## NiPt5Ag2 (I4/mmm)
ML-r²SCAN results
average speed of sound: 2.2 km/s

## CuBe2Ge (R3m, rhombohedral)
ML-r²SCAN results
average speed of sound: 3.4 km/s